According to ML-DFT-r2SCAN, Er2Ni3Si5 (P2_1/m, monoclinic) (remark: probably metallic, and in good metals electrons carry most of the heat) has a minimum lattice thermal conductivity of 1.16 W m-1 K-1.
At the ML-r2SCAN+rVV10 level, P15Zn (P-1, triclinic) shows a minimum lattice thermal conductivity of 0.740 W m-1 K-1.